Estimates from a network trained on simulations for possibly hypothetical materials (not simulated directly).

ML-r²SCAN gives a neutral missing Nb atom (v_Nb) in Ag1 Mg1 Nb1 O4 (Pnma, No. 62) (Nb-rich) a ΔM_net of 1.49 μ_B. ML-r²SCAN gives a neutral Nb vacancy in Nb3Ge (Pm-3n) (Nb-rich) a ΔM_net of 0.00 μ_B. ML-r²SCAN predicts that a neutral missing O atom (v_O) in K2 O3 Si1 (P212121, No. 19) (O-rich) has a ΔM_net of 0.00 μ_B. ML-r2SCAN+rVV10 gives a neutral Te vacancy in LuAgTe2Au2S (C2/m) (Te-rich) a ΔM_net of 0.00 μ_B.